Surrogate-model predictions

ML-r2SCAN+rVV10 predicts that P2$_1$ Te$_2$O$_5$(100) grown on R$\bar{3}$ CaSnO$_3$(0001) has a work of separation of 0.89 J/m².
ML-r2SCAN+rVV10 gives R-3m Sr2NI(10-11) on P42/mnm SnO2(100) a work of separation of 0.98 J/m².
ML-r2SCAN+rVV10 gives Ce(111) on LaGaO3(100) (orthorhombic perovskite structure) (remark: this method failed a lab check: a work of adhesion's change between two substrates) a work of separation of 2.45 J/m².
ML-r2SCAN+rVV10 predicts that P63/mmc Dy(10-10) on Im-3m Nb(100) has a work of separation of 2.85 J/m².
ML-r2SCAN+rVV10 gives I4/mmm Bi$_2$O$_2$Se(112) grown on P$\bar{4}$2$_1$m BaS$_3$(100) a work of separation of 0.44 J/m².
ML-r2SCAN+rVV10 gives P2/c ScNbO$_4$(110) grown on Fm$\bar{3}$m Cs$_2$PbCl$_6$(110) a work of separation of 0.34 J/m².
ML-r2SCAN+rVV10 predicts that C2/m TaTe$_2$(20$\bar{1}$) grown on P6$_3$/mmc CaIn$_2$P$_2$(0001) (remark: this method failed a lab check: work of separation) has a work of separation of 0.98 J/m².
ML-r2SCAN+rVV10 gives Immm Sr$_2$PdO$_3$(001) grown on F$\bar{4}$3m AlAs(110) a work of separation of 0.92 J/m².
ML-r2SCAN+rVV10 gives Fm$\bar{3}$m PtSn$_2$(110) grown on I4/mcm Zr$_2$Ni(110) a work of separation of 2.9 J/m².
ML-r2SCAN+rVV10 gives C2/m Y$_2$Si$_2$O$_7$(010) grown on I4/mmm CaO$_2$(001) a work of separation of 0.91 J/m².
ML-r2SCAN+rVV10 gives Pm$\bar{3}$m ScRh$_3$(110) grown on Cc Cu$_2$SiSe$_3$(010) (remark: this method failed a lab check: work of separation) a work of separation of 2.99 J/m².
ML-r2SCAN+rVV10 gives the Pt-terminated PtCoO$_2$(0001)–K(110) interface (remark: this method has passed no lab check, and failed one on pairs that react) a work of separation of 1.79 J/m².